Properties predicted by machine learning for possibly hypothetical materials (not calculations):

With ML-DFT (r2SCAN), we obtain for NpTl3K2F6 [Pna2_1] a m_dh* of 17.0 mₑ. With ML-DFT (r2SCAN), we obtain for YCoAs2O8 [I-4m2] a m_dh* of 6.2 mₑ. With ML-r2SCAN+rVV10, we obtain for C12H15NOS [P-1] a m_dh* of 8.4 mₑ. Calculations on HfCuF7 [P2_1] with ML-r2SCAN+rVV10 yield a m_dh* of 13.5 mₑ. With ML-r2SCAN+U, we obtain for MgMnF4 [Cc] a m_dh* of 16.8 mₑ. Calculations on AgIO2F2 [Cmcm] with ML-r2SCAN+rVV10 yield a m_dh* of 8.9 mₑ. With ML-r2SCAN+U, we obtain for BaMnS2Cl [Cmcm] a m_dh* of 3.41 mₑ. With ML-DFT (r2SCAN), we obtain for ZrSe2F [C2/m] a m_dh* of 1.92 mₑ. Calculations on MnK2Sb2Se6 [Cmc2_1] with ML-r2SCAN+rVV10 yield a m_dh* of 3.23 mₑ. With ML-r2SCAN+U, we obtain for Mo3NiF20 [Cmc2_1] a m_dh* of 16.4 mₑ. Calculations on AgMgFeF6 [P-31c] with ML-DFT (r2SCAN) yield a m_dh* of 9.7 mₑ. With ML-r2SCAN+rVV10, we obtain for Sb2TeSe2 [P-3m1] a m_dh* of 0.51 mₑ. With ML-r2SCAN+rVV10, we obtain for CsNbAt2Cl8 [P-1] a m_dh* of 5.3 mₑ. With ML-DFT (r2SCAN), we obtain for Ni2K4Cs2O5 [C2/m] a m_dh* of 18.7 mₑ. With ML-DFT (r2SCAN), we obtain for MgCa2P2 [Cmc2_1] a m_dh* of 1.12 mₑ. With ML-DFT (r2SCAN), we obtain for Mn4CaF10 [P3_112] a m_dh* of 13.4 mₑ. With ML-DFT (r2SCAN), we obtain for NiNa3O2 [P4_12_12] a m_dh* of 15.2 mₑ. Calculations on HfZnY2O6 [R-3] with ML-DFT (r2SCAN) yield a m_dh* of 3.02 mₑ. With ML-r2SCAN+rVV10, we obtain for Se30H22N2S6 [P-1] a m_dh* of 4.1 mₑ. With ML-DFT (r2SCAN), we obtain for Tl2HgSe2O6 [R-3m] a m_dh* of 4.9 mₑ. Calculations on CrSrO3 [P2_1/m] with ML-r2SCAN+U yield a m_dh* of 5.1 mₑ. Calculations on Ag3K2RbSb2 [R-3m] with ML-r2SCAN+rVV10 yield a m_dh* of 2.07 mₑ. Calculations on V6BaS11 [Cmcm] with ML-r2SCAN+U yield a m_dh* of 3.37 mₑ. Calculations on GeTeS [Ama2] with ML-DFT (r2SCAN) yield a m_dh* of 1.70 mₑ. With ML-r2SCAN+rVV10, we obtain for K3SbS4 [R3c] a m_dh* of 3.9 mₑ. With ML-DFT (r2SCAN), we obtain for V2ScCs3O8 [P-3m1] a m_dh* of 10.1 mₑ. With ML-DFT (r2SCAN), we obtain for Nd4CuLu2O10 [P2_1/c] a m_dh* of 8.3 mₑ. With ML-r2SCAN+rVV10, we obtain for Sn2MnBr6 [C2/m] a m_dh* of 3.13 mₑ. With ML-r2SCAN+U, we obtain for MgNi3SnPb3F16 [C2] a m_dh* of 9.3 mₑ. Calculations on BiBa3O3Br3 [Pnma] with ML-r2SCAN+rVV10 yield a m_dh* of 14.9 mₑ. Calculations on RbInOSe [Cc] with ML-r2SCAN+rVV10 yield a m_dh* of 2.82 mₑ. With ML-r2SCAN+rVV10, we obtain for NbCs2PoS2 [C2/m] a m_dh* of 5.0 mₑ.